ML estimates (not calculations):

[ML-r²SCAN] (102) tetragonal CaN2P2 surface [No. 139]: surface energy = 0.52 J/m²
[ML-r²SCAN] (10-10) rhombohedral TiTa4Mo4Os surface [No. 166]: surface energy = 3.23 J/m²
[ML-r2SCAN with HSE06 band edges] rhombohedral Mg2(BO3)F [No. 167], F monovacancy (remark: further charges may be stable): transition level above valence band (+1/0) = 4.48 eV
[an ML model of a dielectric-dependent hybrid + SOC] BiScxLu1−xO3 (x = 0.5)/KNbO3 heterojunction, coherently strained to (001)-oriented NaSbO3 (remark: this method failed a lab check): hole barrier from the first layer into the second = 1.20 eV
[ML-r²SCAN] rhombohedral Ca3MgGeTe5 [No. 166]: shear modulus = 28.2 GPa
[ML-r²SCAN] Al2O3 covered by crystalline Mo3Zr (remark: a learned potential made the glass): unrelaxed work of separation = 2.98 J/m²
[ML-HSE] tetragonal CdZnTe2 [No. 122], In replacing Cd (remark: further charges may be stable): transition level above valence band (+1/0) = 1.83 eV
[ML-r²SCAN] (010) orthorhombic Y6CrGe surface [No. 26]: surface energy = 1.08 J/m²
[ML-r²SCAN] orthorhombic Be7HgGe2N8 [No. 21]: hole mass = 1.10 m_e
[ML-r2SCAN with HSE06 band edges] AgCuAl2N4 [P-6m2], Zn on Cu's site (remark: further charges may be stable): transition level above valence band (+1/0) = 1.48 eV
[ML-r²SCAN] orthorhombic YTe2Pd [No. 63], neutral Pd monovacancy, Pd-rich: formation energy = 0.73 eV
[ML-HSE06 + SOC] ZnTe/Zn0.8125Cd0.1875Te on In0.5Al0.5Sb(110) (remark: this method failed a lab check): hole barrier from the first layer into the second = 0.02 eV
[ML-HSE06, on the structure from r2SCAN+U] MgNdNiTaO6 [P-1]: electronic permittivity = 4.18
[ML-HSEsol] orthorhombic LiSbS2 [No. 63]: estimated band gap = 1.04 eV
[ML-r2SCAN+rVV10 with HSE06 band edges] cubic Ir(111)/trigonal La2O2Se(0001) interface, coincidence cell 3 (remark: this method failed a lab check): electron barrier = 2.02 eV
[ML-r²SCAN] AlTaO4 [Pbcn]: shear modulus = 136 GPa
[ML-r2SCAN+rVV10] glassy silicon titanium aluminum magnesium oxide (Si0.61Ti0.17Al0.12Mg0.1O1.84) (remark: a learned potential made the glass): Young's modulus = 76 GPa
[ML-r²SCAN] tetragonal CuZnTe2 [No. 122]: formation energy = -0.26 eV per atom
[ML-HSE06+D3] AgCd2AlTe4 [Pmn21]: formation energy = -0.46 eV per atom
[ML-r²SCAN] CdZn2O3 [Cc]: static dielectric constant = 10.7
[ML-r²SCAN] (210) orthorhombic BaCaSi surface [No. 62]: surface energy = 0.63 J/m²
[ML-r²SCAN] triclinic Ca5CdWO6F6 [No. 1]: bulk modulus = 103 GPa
[ML-r2SCAN+rVV10] orthorhombic Mg3Al4Zn3Se12 [No. 63]: mean linear thermal expansion at 300 K = 6.8 ppm/K
[ML-r²SCAN] BaLaMg2AuN [P1]: plasma frequency = 2.49 eV
[ML-HSE] glassy Si22.8Ti14O42.3N20.9 (remark: a learned potential made the glass): estimated gap with tail states = 2.98 eV
[ML-r2SCAN+rVV10] (100) orthorhombic TlAuSc2O4 surface [No. 57]: surface energy = 0.76 J/m²
[ML-HSE] Zr(C2O5)(CO4) [Cc]: estimated band gap = 5.36 eV
[ML-r2SCAN+rVV10 with HSE06 band edges] I41/amd Mo2N(100) on Fm-3m PbSe(100) (remark: this method failed a lab check): electron barrier = -0.39 eV
[ML-r2SCAN+D3] glassy Se-Ge-S-Ga (19 at.% Ge, 17 at.% S and 12 at.% Ga, balance Se) (remark: a learned potential made the glass): estimated gap without tail states = 1.76 eV
[ML-r²SCAN] tetragonal Ni3ZnO4 [No. 139]: estimated band gap = 1.85 eV
[ML-r²SCAN] SmCrB4 [Pbam], (110) surface: surface energy = 2.69 J/m²
[ML-r2SCAN with HSE06 band edges] kesterite Ag2ZnGeSe4, Mn replacing Ge, growth conditions most conducive to defect formation (remark: further charges may be stable): formation energy with Fermi level in mid gap = 0.83 eV